SrTe₂PbSe₄O₁₅ in P1 was studied in ML-HSE06, where its predicted E_gap equals 4.6 eV.
the ZnCa₂O₃(101̄2) surface in P3̄m1 was studied in ML-r2SCAN, where its IP equals 4.4 eV.
Within ML-r2SCAN with HSE06's shift, 60HfO₂-24SiO₂-10BaO-6SrO glass (mol%) (remark: a learned potential made the glass; this method failed a lab check) is found to have a predicted Tauc band gap of 5.8 eV.
Within ML-r2SCAN+rVV10 with HSE06 band edges, a film of Pb(111) on MgSiN₂(010) (β-NaFeO2 type) is found to have a Schottky barrier Φ_n of 2.9 eV.
Y₁₈Sb₂₀Te₆₂ glass was studied in ML-r2SCAN (remark: a learned potential made the glass), where its ε_s equals 30.
Within ML-r2SCAN+rVV10 with HSE06 band edges, an orthorhombic AgCuS(010)/hexagonal Na₃As(0001) heterostructure is found to have a VBO (AgCuS relative to Na₃As) of -0.5 eV.
Within ML-r2SCAN, Hg₂Mg₂OF₆ in Fd3̄m is found to have an electron effective mass m* of 0.5 m0.
Within ML-r2SCAN+rVV10, NiSi₂(110)/monolayer InSe is found to have an unrelaxed work of separation W_sep of 0.3 J/m².
Th3Sb4 in I-43d (at 300 K) was studied in ML-r2SCAN+rVV10, where its k_L (no isotope scattering) equals 3.2 W/(m·K).
Hf₃Au₄S₂ in P6̄2m was studied in ML-HSE06, where its predicted E_gap equals 0.0 eV.
Ba₂NaIn₂Ga₂Bi₅ in I4/mmm was studied in ML-r2SCAN+rVV10, where its intraband plasma frequency equals 4.0 eV.
Si on B's site in MgSn(BO3)2 in R-3 was studied in ML-DD-RSH-CAM (remark: further charges may be stable), where its (+/0) thermodynamic transition level above the valence band edge equals 6.2 eV.